YAlO3(001) with an AlF3(10-11) overlayer, lattice match 3 was studied in ML-r2SCAN+rVV10 with HSE06 band edges, where its E_v(AlF3) - E_v(YAlO3) equals -3.4 eV.
C2H10O3S in P21/c was studied in ML-r2SCAN+rVV10, where its valence-band hole effective mass equals 8 m_e.
rhombohedral RaBaTe2 in No. 166 was studied in ML-r2SCAN+rVV10, where its electron band mass equals 0.4 m_e.
Within ML-r2SCAN+rVV10, Ga51Ge43Sn6 glass (remark: a learned potential made the glass) is found to have a ΔE_form of 0.1 eV atom⁻¹.